Predictions of a model fitted to DFT (not first-principles results).

* a-Al0.6Sc0.4O1.5/Ge gate stack: ML-r2SCAN with hybrid band edges (remark: a learned potential made the glass; this method failed a lab check) conduction-edge offset (barrier for electrons) 2.9 eV
* MgO4P in P2/c, No. 13, Mg diffusion via vacancies, ion charge: 2, path: the easiest: ML-r2SCAN on a learned potential's paths migration energy barrier 1.3 eV
* amorphous Ge–Si–Se–S (6 at.% Ge, 7 at.% Si, 12 at.% Se and 75 at.% S): ML-r2SCAN+D3 (remark: a learned potential made the glass) formation energy per atom -0.1 eV/atom
* Ag2Al5Ga4Sb13Sr4Zn2 in P-1, No. 2: ML-r2SCAN+rVV10 incompressibility 49 GPa
* P-3m1 CaI2(0001) grown on Fddd TiSi2(010): ML-r2SCAN+rVV10 (remark: this method failed a lab check) work of separation per unit area 0.3 J/m²
* MgZn3O4 in P-43m, interstitial O: ML-r2SCAN with HSE06 band edges (remark: further charges may be stable) (0/-) acceptor level above the valence band 2.8 eV
* Al4Au4Ca2Pd6Rh3 in P-6m2, No. 187: ML-r2SCAN meta-GGA formation enthalpy -0.6 eV/atom
* AlO3Si in P-31m, No. 162, C-for-O substitution: ML-DD-RSH-CAM (remark: further charges may be stable) (+/0) donor level above the valence band 2.8 eV
* Li6Mn5Na4O20Sn5 in P-4, No. 81: ML-r2SCAN meta-GGA incompressibility 94 GPa
* Pm-3m PbTiO3(100) on Cc Cu2GeS3(010): ML-r2SCAN+rVV10 with HSE06 band edges valence band offset ΔEv (positive if lower in Cu2GeS3) -1.5 eV
* BaS5SrY2 in Cmcm, No. 63: ML-r2SCAN and r2SCAN+rVV10 static dielectric constant κ 15
* R-3m Bi2Se3(0001) grown on R-3m Ca2Pt3O8(0001): ML-r2SCAN+rVV10 with HSE06 band edges valence band offset ΔEv (positive if lower in Ca2Pt3O8) -0.1 eV
* F-43m BAs(110) grown on Fm-3m GeTe(100): ML-r2SCAN+rVV10 (remark: this method failed a lab check) work of separation per unit area 0.8 J/m²
* TaGe2/H-terminated diamond(111) metal-semiconductor junction: ML-r2SCAN with HSE06 band edges (remark: this method failed a lab check) ΦBn 4.8 eV
* O6SnSrTe in P312, No. 149, Cl-for-O substitution: ML-r2SCAN with HSE06 band edges (remark: further charges may be stable) (+/0) donor level above the valence band 3.7 eV
* Na5Pd32Ge4 in P4mm: ML-r2SCAN+rVV10 shear modulus G 41 GPa
* NaBeAs in P63/mmc: ML-r2SCAN+rVV10 estimated bandgap energy 1.7 eV
* VSi2/GaSb(001) metal-semiconductor junction: ML-r2SCAN meta-GGA interface energy 1.7 J/m²
* VW in Fd-3m, No. 227, (331) facet: ML-r2SCAN+rVV10 surface energy γ 3.7 J/m²
* Ga2Se3 in Cc, No. 9, (010) facet: ML-r2SCAN meta-GGA OH adsorption energy (r2SCAN) 0.4 eV
* In3SbSe2 in Immm, (010) surface: ML-r2SCAN meta-GGA COOH adsorption energy (r2SCAN) 0.0 eV
* CuZn(110) on LaPO4(010) (monazite structure): ML-r2SCAN+rVV10 with HSE06 band edges ΦBn 3.6 eV
* Rh(110)–monolayer GaS interface: ML-r2SCAN+rVV10 with HSE06 band edges (remark: this method failed a lab check) ΦBn 1.0 eV
* amorphous SiO2/HfO2 with a mixed-oxide dipole layer (75% Sr, 25% Ho): ML-r2SCAN meta-GGA (remark: a learned potential made the glass; this method failed a lab check; the HfO2 is largely crystalline) ΔVT -0.99 V